Properties predicted by machine learning (not simulated directly)

ML-HSE predicts that orthorhombic tantalum tungsten telluride TaWTe4 (space group Amm2) has an estimated VBM–CBM gap of 0.00 eV.
ML-GW (G₀W₀@r²SCAN) gives HfP2N4O (space group Cm) an estimated VBM–CBM gap of 4.65 eV.
ML-HSE gives KCu2F5 (space group Imma) an estimated VBM–CBM gap of 4.33 eV.
ML-HSE predicts that PdH6C4O4 (space group P21/m) has an estimated VBM–CBM gap of 3.43 eV.
ML-HSE gives triclinic H14SiC4N2F6 (space group P-1) an estimated VBM–CBM gap of 9.09 eV.
ML-HSE predicts that triclinic potassium uranium tungsten oxide K2UW2O10 (space group P-1) has an estimated VBM–CBM gap of 4.06 eV.
ML-HSE predicts that orthorhombic FeS2O5 (space group Pna21) has an estimated VBM–CBM gap of 3.55 eV.
ML-HSE predicts that monoclinic AgCuSc2Sb2Te2Se6 (space group C2/c) has an estimated VBM–CBM gap of 1.03 eV.
ML-HSE gives tetragonal FeSbMoO6F2 (space group P-42m) an estimated VBM–CBM gap of 3.53 eV.
ML-HSE predicts that triclinic CuSb31O48 (space group P1) has an estimated VBM–CBM gap of 1.88 eV.
ML-G0W0 with spin-orbit coupling predicts that tetragonal TlLi2AsS4 (space group P-42m) has an estimated VBM–CBM gap of 2.78 eV.
ML-HSE06+D3 gives Ba3Ca6VInO22 (space group I41/amd) an estimated VBM–CBM gap of 4.01 eV.
ML-HSE gives tetragonal Cu3Al3La2Sr2O13 (space group I4mm) an estimated VBM–CBM gap of 0.04 eV.
ML-HSE predicts that AcTaO4 (space group P2/c) has an estimated VBM–CBM gap of 5.76 eV.
ML-HSE predicts that triclinic beryllium aluminum tin nitride BeAl2SnN4 (space group P1) has an estimated VBM–CBM gap of 3.85 eV.
ML-G0W0 with spin-orbit coupling gives CdAs2S6 (space group P-31m) an estimated VBM–CBM gap of 1.16 eV.
ML-HSE predicts that monoclinic lanthanum scandium neptunium oxide LaScNpO6 (space group P21/m) has an estimated VBM–CBM gap of 3.41 eV.
ML-HSE predicts that orthorhombic NbCu3Te2S2 (space group Cmm2) has an estimated VBM–CBM gap of 1.73 eV.
ML-HSE predicts that triclinic Rb16Sr8Ge7RuO32 (space group P1) has an estimated VBM–CBM gap of 2.56 eV.
an ML model of an optimally tuned hybrid with spin-orbit coupling predicts that monoclinic AgBO2 (space group Cc) has an estimated VBM–CBM gap of 4.03 eV.
ML-GW (G₀W₀@r²SCAN) predicts that hexagonal Ta6Ca3Si4O26 (space group P-62m) has an estimated VBM–CBM gap of 5.58 eV.
ML-HSE predicts that hexagonal tantalum aluminum carbide TaAl2C2 (space group P-6m2) has an estimated VBM–CBM gap of 0.00 eV.
ML-HSE gives rhombohedral sodium silver selenide Na3AgSe2 (space group R-3c) an estimated VBM–CBM gap of 2.85 eV.
ML-GW (G₀W₀@HSE06) predicts that Y3MnAlS7 (space group P63) has an estimated VBM–CBM gap of 3.30 eV.